Rough figures, taken from calculations and perturbed at random.

Checked the approximate HSE06 hybrid DFT trap level E_t − E_v (+1/+3) for the W-H pair (W(In)–H(i)) in c-indium sesquioxide (remark: at or just beyond a band edge in HSE06) and got 3.10 eV.
What does approximate r2SCAN meta-GGA give for the E_bind for S(C) (q = +2) + H(i) (q = -1) ⇌ (S(C)–H(i)) (q = +1) (energy released on pairing) of the S-H pair (S(C)–H(i)) in 4H-carborundum? about 1.74 eV.
Next is F on O's site next to Y on Ti's site in anatase TiO2 (I41/amd), where approximate r2SCAN meta-GGA puts the lowest calculated energy vs. the NN pair (charge 0, separation 3.87 Å) at 0.3 eV.
Modelling the O-on-As substitutional defect at the interface of AlAs on (001)-oriented GaAs (1.56×10¹⁴ atoms/cm²) (remark: a nearly equal site gives another shift) with approximate HSE06 hybrid DFT, one finds that the band offset shift (AlAs − GaAs) is 0.0 eV.
